Estimates, from a fitted model

# ML-estimated work function [eV]
Y₂SCl₄ is 4.70
InMo is 4.34
Tl₃Sb₅S₁₄ is 4.87
GdFeTe3 is 4.53
C4CuN4Rb2 is 4.06
Nb₃Br₇ is 4.52
CsCo₂Sb₂ (I4/mmm) is 1.70
Os0.5Au0.5 is 5.01
Mn₀.₉₃₁In₀.₀₄₉Fe₂.₀₁O₄ is 4.93
Sc₆FeTe₁.₉₅Se₀.₀₅ is 3.16
TaAlTeS₃ is 5.23